{"compound": "C14F24N6Rb2", "space_group": "#2", "method": "ML-r2SCAN+rVV10", "estimated change in the smallest direct energy gap per unit volumetric strain [eV]": 0.17}
{"compound": "Pd5Nb(PO4)6", "space_group": "#1", "method": "ML-r2SCAN+U", "estimated change in the smallest direct energy gap per unit volumetric strain [eV]": -0.53}
{"compound": "Zn3Sc2S6", "space_group": "R3", "method": "ML-r2SCAN", "estimated change in the smallest direct energy gap per unit volumetric strain [eV]": 0.58}
{"compound": "SrGaAlS4", "space_group": "#125", "method": "ML-r2SCAN", "estimated change in the smallest direct energy gap per unit volumetric strain [eV]": -0.27}
{"compound": "Nb2S5", "space_group": "C2/c", "method": "ML-r2SCAN", "estimated change in the smallest direct energy gap per unit volumetric strain [eV]": 1.04}
{"compound": "K4PbO4", "space_group": "#63", "method": "ML-r2SCAN", "estimated change in the smallest direct energy gap per unit volumetric strain [eV]": -1.57}